hcp Os (0001)/rhombohedral BaTiF6 (01-12) interface | ML-r2SCAN+rVV10 (remark: this method failed a lab check) | ideal work of separation (W_sep): 0.5 J/m2
intermetallic Ti5Mo (P-1), (1 0 0)-oriented surface | an ML model of the study of adsorption in HSE06+D4 (starting from r2SCAN+rVV10's structures) | E_ads(H) from HSE06+D4: -1.2 eV
Sr3CaHfC3O12 (P-1) | ML-r²SCAN | m_h: 9 m₀
Ir3Te4 (iridium telluride) (P3m1) | ML-r2SCAN+rVV10 | bulk modulus: 80 GPa
Ba6Ga3O (barium gallium oxide) (P2_1) | ML-GGA-PBEsol | electron-phonon resistivity at 300 K: 267 micro-ohm cm
amorphous Ge52Sb23Se25 (at.%) | ML-r2SCAN+rVV10 (remark: a learned potential made the glass) | density (d): 5.3 g cm⁻³
fcc Co (100)/HfO2 (010) [Pbca] interface | ML-r2SCAN+rVV10 (remark: this method failed a lab check) | ideal work of separation (W_sep): 2.0 J/m2
CoAg2Al7 (P4/mnc), neutral Co vacancy, Co-rich | ML-r²SCAN | E_form: 2.4 eV
monolayer SnS on As(01-12) | ML-r2SCAN+rVV10 with HSE06 band edges (remark: this method failed a lab check) | electron barrier height: 1.2 eV
In (I4/mmm), dilute Au solute | ML-r²SCAN | solution energy referenced to the solute's elemental chemical potential: 0.0 eV
Si3Ir8 (C2/m) | ML-r²SCAN | electron-phonon resistivity at 300 K: 60 micro-ohm cm
K2TiO3 (potassium titanium oxide) (Cc) | ML-r²SCAN | average linear thermal expansivity at T = 300 K: 18 ppm/°C